Ca7ReAs15 (P21/c); ML-r2SCAN; static dielectric constant 20.3